Surrogate-model predictions for possibly hypothetical materials (not simulated directly):

ML-HSE run on H1 I1 O6 Pb2 (space group P1, #1), v(H) center (remark: further charges may be stable) finished: transition level above valence band (+1/0) = 0.60 eV
ML-r²SCAN run on Zn (zinc) (space group I4/mmm, #139), dilute Co solute finished: heat of solution from its element = 0.41 eV
ML-HSE06 with spin–orbit coupling run on GaAs0.875Sb0.125–GaAs0.5Sb0.5 heterointerface (substrate: GaAs(110)) (remark: this method failed a lab check) finished: hole barrier from the first layer into the second = -0.44 eV
ML-r2SCAN+rVV10 with HSE06 band edges run on Imm2 Cu2SnTe3 (010)/P-3m1 AgScSe2 (10-10) stack (remark: this method failed a lab check) finished: electron barrier = 0.70 eV
ML-HSE run on ZrS3 (zirconium trisulfide) (space group Cmcm, #63), N(S) center (remark: further charges may be stable) finished: transition level above valence band (0/-1) = 1.09 eV
ML-r²SCAN run on Al4 K1 O22 Sb1 Se6 (space group Fmm2, #42) finished: bulk modulus = 66 GPa
ML-r2SCAN+U run on Li1 Mg1 P1(001) (space group Pnma, #62) finished: surface energy = 0.80 J/m2
ML-r2SCAN+rVV10 run on Ca5Y2Al3Cu2Pt3 (space group P4/nmm) finished: plasma frequency = 2.78 eV
ML-r2SCAN+rVV10 with HSE06 band edges run on potassium chloride (001) (rock salt type) with a rhenium (0001) overlayer finished: electron barrier = 2.78 eV
ML-DD-RSH-CAM run on monoclinic barium magnesium disilicate, N(O) center (remark: further charges may be stable) finished: transition level above valence band (+1/0) = 2.23 eV
ML-r²SCAN run on Be4 Fe6 Ge1 Hf6 Sc1(0001) (space group R-3m, #166) finished: work function = 3.67 eV
ML-r2SCAN+rVV10 run on B1 Be1 Cd2 S4(110) (space group I-4, #82) finished: surface energy = 0.53 J/m2
ML-r²SCAN run on Co1 Si1 Ta4(100) (space group Cmmm, #65) finished: work function = 4.42 eV
ML-HSE run on SiP2O7 (silicon pyrophosphate) (space group P63/m, #176), Al(Si) center (remark: further charges may be stable) finished: transition level above valence band (0/-1) = 0.87 eV
ML-HSE run on Ba6InSi4Sn4Ge3N3 (space group P21/m) finished: estimated band gap = 0.61 eV
ML-r2SCAN+U run on Ca2 Ge1 O6 Pt1 (space group P21/m, #11) finished: hole mass = 2.33 m_e
an ML model of the study of adsorption in HSE06+D4 (starting from r2SCAN's structures) run on Ag7 Mg3 Sb2(100) (space group I4/mmm, #139) finished: adsorption energy of Cl by HSE06+D4 = -1.60 eV
ML-r2SCAN+rVV10 with HSE06 band edges run on P-6m2 tungsten mononitride (0001)/F-43m beryllium telluride (111)A stack, lattice match 3 (remark: this method failed a lab check) finished: electron barrier = 1.40 eV
ML-r²SCAN run on amorphous Cu57Zr33W10 (remark: a learned potential made the glass) finished: formation energy = 0.04 eV/atom
ML-r²SCAN run on Hf9W4Fe (space group P63/mmc) finished: plasma frequency = 1.93 eV
ML-r²SCAN run on a-ScGeOxNy (Sc:Ge = 50:50, O:N = 68:32) (remark: a learned potential made the glass) finished: estimated gap with tail states = 2.96 eV
ML-r²SCAN run on Fe1 Ga2 La2 Si14(001) (space group Pmma, #51) finished: surface energy = 1.05 J/m2
ML-r²SCAN run on Ba1 Ca1 O5 Y2 (space group Pbam, #55), temperature: 300 finished: mean lattice thermal conductivity with one isotope of each element at 300 K by the Boltzmann equation in r2SCAN = 3.7 W/(m K)
ML-r2SCAN+rVV10 run on As1 Ge1 S1 (space group Pnna, #52), v(As)[0] center, As-rich regime finished: defect formation energy = 2.23 eV